Rough figures, taken from calculations and perturbed at random.

Next is Se for Si in the film (site 4, with 6 Ti and 1 Si as neighbours) at a contact of amorphous Ti0.50Si0.50 on Si, sample 6, where approximate r²SCAN (VASP, relaxed) puts the change in electron Schottky barrier height at 0.0 eV.
Modelling Sb substituting for As or P at the In0.5Al0.5As/InP(001) interface (0.72×10¹⁴ atoms/cm²) with approximate r2SCAN, one finds that the interfacial segregation energy relative to bulk In0.5Al0.5As is about -0.12 eV.
For the interface of In0.75Ga0.25As0.75Sb0.25 with InPSb (Sb fraction 0.3125) (substrate: GaSb(001)), we find the approximate HSE06 + spin-orbit coupling ΔE_c (InP0.6875Sb0.3125 relative to In0.75Ga0.25As0.75Sb0.25) to be about 0.60 eV.
The predicted transition level ε(1-/3-) measured from the VBM for Ca_Zr-Ga_Zr in monoclinic ZrO2 (P2_1/c) (remark: the host may rearrange around Ca_Zr–Ga_Zr(-1)), using approximate PBE0, is 2.18 eV.
Approximate HSE06 puts the transition level ε(1+/0) measured from the VBM for Sn_In-Zn_In in bixbyite In2O3 (Ia-3) at about 0.68 eV.
In approximate r²SCAN (Ansatz, on VASP's structure), the change in electron Schottky barrier height associated with a substitutional gallium dopant at the a-Ti0.50(Si,Ge)0.50-on-Si0.5Ge0.5 contact (wide sample 7, atomic layer 2, Si site 1, neighbouring atoms: 2 Ge and 2 Si) is about 0.0 eV.
If you need the 3D migration barrier for migration of the Ge interstitial in cubic In2O3 (Ia-3, bixbyite, doubly positive), approximate HSE06 gives 0.71 eV.
Approximate HSE06 | In in place of Al or Ga at the interface of AlAs on GaAs(001) (1.56×10¹⁴ per cm²) | interfacial segregation energy relative to bulk GaAs | -0.1 eV
The approximate HSE06 functional places the binding energy (neutral pair from neutral constituents, > 0 is attractive) for Al on Si's site next to P on Si's site in ZrSiO4 (I41/amd) at about 5.37 eV.
[approximate r2SCAN] The E_rel of an interstitial in bulk Si vs. the main interface site for Li_i at the Ge/Si(001) heterointerface (1.69×10¹⁴ atoms/cm²) is 0.0 eV.
Entry for Mo_W-H_i in tungstenite (WS2) (P6_3/mmc): approximate HSE06 binding energy (neutral pair from neutral constituents, > 0 is attractive) = about 0.00 eV.
Modelling Ge_Al-Ti_Al in sapphire (Al2O3) (remark: some electrons of Ge_Al–Ti_Al(-3) may be the host's own) with approximate PBE0, one finds that the transition level ε(3-/4-) measured from the VBM is about 8.04 eV.
Method: approximate HSE06; property: transition level ε(2-/3-) measured from the VBM; structure: F_O-Hf_Al in α-Al2O3 (R-3c) (remark: some electrons of F_O–Hf_Al(-3) may be the host's own); value: about 7.42 eV.
With approximate HSE06, the ΔE_v (In0.25Ga0.75As relative to GaAs) for the In0.25Ga0.75As/GaAs(001) interface is 0.02 eV.
